NaK3P2O7 (#20)
functional: ML-DFT-HSE06
ion-clamped dielectric constant: 2.25

NaTaO3(120)/RuAl(110) interface
functional: ML-r2SCAN+rVV10
remark: this method failed a lab check
work of separation (WoS): 1.06 J/m2

Ti6Si5 (Ibam), (010) surface
functional: an ML model of the study of adsorption in HSE06+D4 (starting from r2SCAN's structures)
adsorption energy of hydrogen from HSE06 with the D4 dispersion correction: -1.09 eV

Pt2Pd2Ag6V3Ca3 (#36)
functional: ML-DFT-r2SCAN
remark: without LO-TO splitting
highest phonon wavenumber at q = 0 (without LO–TO splitting): 277 cm-1

W(110) on B-ended TaB2(0001) (aluminium diboride structure)
functional: ML-r2SCAN+rVV10
remark: this method failed a lab check
work of separation (WoS): 5.20 J/m2

Rh3Ag2Pa (#147)
functional: ML-DFT-r2SCAN
predicted VBM–CBM gap: 0.00 eV

Cu7LuO12 (#204)
functional: ML-DFT-r2SCAN
effective mass of a hole (m*h): 1.49 mₑ

TiNa2TeO6 (#146), neutral oxygen-site vacancy (VO), O-rich chemical potentials
functional: ML-DFT-HSE06
energy of formation: 2.58 eV

SnCuSrBaH4F5 (#40), (0 0 1) facet
functional: ML-r2SCAN+rVV10
ionization potential: 4.45 eV

tetragonal BaMoO4(001)/rock-salt CdO(100) heterojunction
functional: ML-r2SCAN+rVV10 with HSE06 band edges
valence-band edge of BaMoO4 above that of CdO: -1.87 eV

Pd3Ca6SrO12 (#1)
functional: ML-DFT-r2SCAN
average electron effective mass: 5.6 mₑ

Pm-3n Mo3Ga(110) on I222 Ag2BaSnS4(010)
functional: ML-r2SCAN+rVV10 with HSE06 band edges
remark: this method failed a lab check
barrier height ΦBn: 0.92 eV

CoSc16Mg3Sb4C8 (#63)
functional: ML-DFT-PBEsol
B0: 96 GPa

Co6Al3TiB12 (#71)
functional: ML-DFT-r2SCAN
intrinsic resistivity at 300 K: 27.8 μΩ-cm

Hg0.0625Mg0.9375S/In0.5Al0.5P on GaAs(110)
functional: ML-HSE06+SOC
remark: this method failed a lab check
valence-band edge of Hg0.0625Mg0.9375S above that of In0.5Al0.5P: -1.64 eV

HgCd2S3 (#9), (1 1 0) facet
functional: ML-RPBE
E_ads(N) from RPBE: 2.52 eV

YAlO3(001)/CuAu(101) interface
functional: ML-r2SCAN+rVV10 with HSE06 band edges
barrier height ΦBn: 3.84 eV

VCuZn (P63/mmc)
functional: ML-DFT-r2SCAN
plasma frequency: 3.15 eV

a-SiO2-MgO (molar ratio 90:10)
functional: ML-DFT-r2SCAN
remark: a learned potential made the glass
predicted energy gap including band tails: 4.81 eV

amorphous Ge44Te35Se21
functional: ML-r2SCAN+rVV10
remark: a learned potential made the glass
mass density: 5.17 g/cc

RuSb on a H-terminated diamond(100) substrate
functional: ML-DFT-r2SCAN
interfacial energy per unit area (γ_int): 0.96 J/m2

Rh3Ru2Nb3Ta8 (#123)
functional: ML-PBEsol+SOC
intrinsic resistivity at 300 K: 32.4 μΩ-cm

GaAs0.9375P0.0625/In0.625Al0.25Ga0.125P (substrate: In0.25Al0.75As(001))
functional: ML-HSE06+SOC
remark: this method failed a lab check
conduction-band edge of In0.625Al0.25Ga0.125P above that of GaAs0.9375P0.0625: 0.33 eV

MoOs/Al2O3 interface
functional: ML-DFT-r2SCAN
remark: a learned potential made the glass
work per unit area to separate the interface without relaxation: 2.31 J/m2